ML-HSE predicts that Li on Cd's site in Cd2GeSiP4 (I-4) (remark: further charges may be stable) has a transition level ε(0/-1) measured from the VBM of 0.0 eV.

ML-HSE predicts that Ta_{i} in indium orthotantalate (No. 13) (remark: further charges may be stable) has a transition level ε(0/-1) measured from the VBM of 4.8 eV.

ML-r²SCAN with HSE06 band edges gives N_{O} in calcium metavanadate (No. 12) (remark: further charges may be stable) a transition level ε(0/-1) measured from the VBM of 2.3 eV.

ML-r²SCAN with HSE06 band edges gives Cd_{Al} in AgCd2AlO4 (No. 121) (remark: further charges may be stable) a transition level ε(0/-1) measured from the VBM of 1.1 eV.

ML-HSE gives S_{Se} in CsAs2Se3 (No. 62) (remark: further charges may be stable) a transition level ε(0/-1) measured from the VBM of 1.9 eV.

ML-r²SCAN with HSE06 band edges gives Ti_{Nb} in copper niobium sulfide (No. 215) (remark: further charges may be stable) a transition level ε(0/-1) measured from the VBM of 0.4 eV.

ML-r²SCAN with HSE06 band edges predicts that O_{F} in silver tetrafluoroaurate (No. 140) (remark: further charges may be stable) has a transition level ε(0/-1) measured from the VBM of 2.1 eV.

ML-DD-RSH-CAM gives Al on Hf's site in Hf3TiO8 (I-42m) (remark: further charges may be stable) a transition level ε(0/-1) measured from the VBM of 1.6 eV.